Properties predicted by machine learning for known or invented materials.

| Crystal | Symmetry | Method | Average plasma frequency [eV] |
|---|---|---|---|
| La<sub>4</sub>Au<sub>3</sub>Te | #65 | ML-r2SCAN+rVV10, from the Fermi surface | 2.9 |